Rough figures, taken from calculations and perturbed at random.

Based on approximate r2SCAN+rVV10, the work of separation for ScPt$_3$(110) on a Sr$_2$Nb$_2$O$_7$(010) substrate (remark: this method failed a lab check: work of separation) is estimated at about 2.19 J/m².
Using approximate r2SCAN meta-GGA, we find that the segregation energy (from the interior of Si) for B in place of Ge or Si at the interface of Si0.5Ge0.5 on Si(110) (0.6×10¹⁴ per cm²) (remark: the alloy is an ordered stand-in) is -0.14 eV.
Within the approximate HSE06 hybrid DFT approximation, the transition level above valence band (+1/0) for F vacancy in CaF2 (Fm-3m) takes the value about 7.93 eV.
The approximate HSE06 hybrid DFT transition level above valence band (-2/-4) for Zr on Si's site next to a vacancy of Si in α-quartz SiO2 (P3221) (remark: Zr_Si–v_Si(-2) can rearrange into a lower defect; Zr_Si–v_Si(-2) may not be converged; Zr_Si–v_Si(-4) can rearrange into a lower defect; Zr_Si–v_Si(-4) has rearranged away from the named sites; Zr_Si–v_Si(-4) may not be converged; Zr_Si–v_Si can rearrange into a lower defect) is 6.01 eV.
The short answer is that the approximate HSE06 hybrid DFT binding energy (positive if they attract) (between neutral defects) for the O-Re pair (O$_{Se}$–Re$_{W}$) in 2H-WSe$_2$ (No. 194) (remark: the donor level of Re_W is probably too deep) is 0.04 eV.
